Throughout this document, values are a machine-learned model's estimates of what the named functional would produce, not calculations or measurements. Some random noise has been added.

If ML-predicted r2SCAN+rVV10 is used for the Ag(001)/FeB-type HfSi(111) boundary decorated with 4.1 atoms/nm² of fluorine (remark: this method has passed no lab check, and failed one on pairs that react), the resulting relaxed separation work (lower of the values for leaving the impurity on the film or on the substrate) is 1.2 J m⁻².
We consider the Ce(111)/delafossite-type PtCoO$_2$(11$\bar{2}$0) boundary decorated with zirconium impurities at 9.2e14 cm⁻² (remark: not checked against measurements), for which the ML-predicted r2SCAN meta-GGA interfacial work of separation is 1.77 J m⁻².
ML-predicted r2SCAN+rVV10 puts the relaxed separation work for an overlayer of Sr(111) on ζ-Fe2N-type V$_2$C(111) with magnesium at 5.2 atoms per nm² at the buried interface (remark: this method has passed no lab check, and failed one on pairs that react) at 1.52 J m⁻².
The entry for the Pt(001)/rock salt-type LiCl(001) interface after the addition of 5.8 atoms/nm² of carbon (remark: not checked against measurements) records the ML-predicted r2SCAN meta-GGA separation energy per unit area (after relaxation, impurity kept on the side that minimizes the energy) as about 0.2 J m⁻².
Question: For the Zn(0001)-on-scheelite-type SrMoO$_4$(001) interface carrying magnesium impurities at 5.7e14 cm⁻² (remark: this method failed a lab check: a work of adhesion's change between two substrates), what is the relaxed work of separation (cost per unit area of detaching the film, with the impurity on the more favourable face) in ML-predicted r2SCAN+rVV10? Answer: 0.9 J m⁻².
Going by ML-predicted r2SCAN+rVV10, the work of separation (relaxed, with the impurity staying on whichever surface gives the lower energy) for Sb(0001)/HfO$_2$($\bar{1}$11) (baddeleyite type) with 13.7 atoms of aluminum per square nanometre between film and substrate (remark: this method failed a lab check: a work of adhesion's change between two substrates) should be 1.0 J m⁻².
If you need the relaxed film-substrate work of separation for the TiN(001)/rock salt-type HfC(001) stack with a sheet density of 1.2e15 hydrogen atoms per cm² between the layers (remark: this method has passed no lab check, and failed one on pairs that react), ML-predicted r2SCAN+rVV10 gives 1.0 J m⁻².
The table lists the ML-predicted r2SCAN+rVV10 relaxed film-substrate work of separation for an overlayer of NiAl(110) on Y-terminated aluminium diboride-type YB$_2$(11$\bar{2}$1) with titanium at 0.71 monolayer coverage at the buried interface (remark: this method has passed no lab check, and failed one on pairs that react) as about 3.0 J m⁻².
For a film of V(110) on rock salt-type HfC(110) with 7.7 fluorine atoms per square nanometre at the interface (remark: this method has passed no lab check, and failed one on pairs that react), ML-predicted r2SCAN+rVV10 gives the relaxed work of adhesion as 2.1 J m⁻².
The ML-predicted r2SCAN+rVV10 data give the relaxed separation work for a layer of CuAu(101) on a substrate of rock salt-type NaF(001) with 11.2 atoms of magnesium per square nanometre sandwiched between them (remark: this method failed a lab check: a work of adhesion's change between two substrates) as about 0.51 J m⁻².
Note that the ML-predicted r2SCAN meta-GGA relaxed adhesion energy (work per area to split the interface, minimized over which surface keeps the impurity) for an interface holding 9.4 atoms of oxygen per square nanometre between Ni(001) and delafossite-type PdCoO$_2$(01$\bar{1}$2) (remark: not checked against measurements) is about 1.5 J m⁻².
ML-predicted r2SCAN meta-GGA | an interface holding a sheet density of 3.6e14 boron atoms per cm² between Os(0001) and caesium chloride-type RuSi(110) (remark: not checked against measurements) | work of adhesion (energy per area to part the interface into relaxed surfaces, leaving the impurity where the energy is lower) | 3.45 J m⁻²
For the Au(111)/C40-type NbSi$_2$(11$\bar{2}$1) interface with a sheet density of 2.6e14 sulfur atoms per cm² (remark: not checked against measurements), ML-predicted r2SCAN meta-GGA gives the work of adhesion (energy per area to part the interface into relaxed surfaces, leaving the impurity where the energy is lower) as 1.2 J m⁻².
